About these data: all values are estimated by a machine-learned model of the named method and are neither calculated nor measured. Some random noise has been added.

Modelling the Ag-Bi pair (Ag(i)–Bi(O)) in alpha-quartz SiO2 with ML-predicted HSE06, one finds that the Eb (neutral pair from neutral constituents, isolated defects minus complex) is 3.5 eV.
The binding energy E_b (neutral pair from neutral constituents, > 0 is attractive) that ML-predicted HSE06 assigns to a pair made of a vanadium atom occupying a Sn lattice site and Ti in an interstitial position in rutile SnO₂ (P4₂/mnm, no. 136) is 1.96 eV.
ML-predicted HSE06 Eb (neutral pair from neutral constituents, positive means attraction) for the carbon-palladium pair (C(Ca)–Pd(Ca)) in fluorite calcium fluoride: 1.86 eV.
Applied to a defect pair of Cl at an interstitial site and Ag at an interstitial site in zincblende boron nitride, ML-predicted HSE06 gives the binding energy (positive if they attract) (between neutral defects) as 3.30 eV.
For a pair made of tin incorporated on the aluminum sublattice and scandium incorporated on the aluminum sublattice in theta-Al₂O₃, the binding energy for neutral defects (positive = bound) expected from ML-predicted HSE06 is 0.5 eV.
